Machine-learning estimates, not calculations

1. alpha-quartz silica [No. 154], Te–Y complex (Te_O–Y_Si): ML-HSE06 binding energy (positive if they attract) (Te_O(0) + Y_Si(-1) → Te_O–Y_Si(-1)) 0.94 eV